Estimated by a model fitted to DFT

At the ML-estimated HSE06 level, one Fe atom in an interstitial position adjacent to one Be atom in place of a host Ga atom in β-Ga2O3 (remark: shallow levels aren't counted) shows a ε(+1/0) referenced to the valence band edge of 2.75 eV.
At the ML-estimated HSE06 level, an extra N atom between lattice sites adjacent to O at an interstitial site in zinc-blende GaAs in F-43m (remark: shallow levels aren't counted) shows a 0/-1 charge-state transition energy above the VBM of 0.72 eV.
According to surrogate HSE06, a Mo atom occupying a Zr site next to a Si_Zr substitution in monoclinic ZrO2 (remark: shallow levels aren't counted) has a transition level above valence band (+1/0) of 3.43 eV.
At the estimated HSE06 level, the K_Ga-Y_Ga complex in wurtzite GaN (remark: shallow levels aren't counted) shows a +2/+1 charge-state transition energy above the VBM of 0 eV.
At the ML-predicted HSE06 level, the Ba_Al-La_Al complex in alpha-Al2O3 (remark: shallow levels aren't counted) shows a position of the 0/-1 level above the VBM of 1.79 eV.
At the estimated DFT-HSE06 level, a defect pair of a substitutional vanadium impurity at the carbon site and a substitutional vanadium impurity at the silicon site in 4H-SiC in P63mc (remark: shallow levels aren't counted) shows a trap level Et − Ev (3+/2+) of 0.01 eV.
At the ML-predicted HSE06 level, a nearest-neighbor pair of F substituting for O and Be replacing a Si atom in α-quartz SiO2 (remark: shallow levels aren't counted) shows a transition level above valence band (0/-1) of 1.52 eV.
At the surrogate HSE06 level, B on Hf's site next to interstitial O in baddeleyite-type HfO2 (remark: shallow levels aren't counted) shows a transition level above valence band (+1/0) of 1.32 eV.
According to surrogate HSE06, an O_F substitution paired with a Sc_Ca substitution in cubic CaF2 (remark: shallow levels aren't counted) has a transition level above valence band (0/-1) of 8.97 eV.
At the ML-HSE06 level, the first-neighbour pair formed by one B atom in place of a host In atom and Mg on the In sublattice in bixbyite In2O3 in Ia-3 (remark: shallow levels aren't counted) shows a transition level above valence band (+1/0) of 0.67 eV.
According to ML-estimated HSE06, the C_La-O_i pair in hexagonal La2O3 (remark: shallow levels aren't counted) has a thermodynamic charge transition level (+2/+1) from the valence band of 1.05 eV.
According to ML-predicted HSE06, a single Mn interstitial directly beside Cl substituting for O in MgO in Fm-3m (remark: shallow levels aren't counted) has an energy of the +5/+4 transition above the valence band top of 0.43 eV.
At the surrogate HSE06 level, interstitial Cr next to interstitial H in Hf0.5Zr0.5O2 in hafnia's polar orthorhombic form, with Hf and Zr in alternate (001) planes (remark: shallow levels aren't counted) shows a +2/+1 level, VBM-referenced of 3.41 eV.
At the ML-HSE06 level, the O_P-Re_Ga pair in zinc-blende GaP (remark: shallow levels aren't counted) shows a +2/+1 ionization level above the VBM of 0.26 eV.
At the ML-estimated HSE06 level, Ni occupying one Ti site paired with Sr occupying one Ti site at nearest-neighbour distance in anatase TiO2 (remark: shallow levels aren't counted) shows a E(0/-2) − E_VBM of 1.51 eV.
According to estimated HSE06, Y on Si's site next to interstitial Na in silicon (remark: shallow levels aren't counted) has a transition level above valence band (+1/0) of 0.16 eV.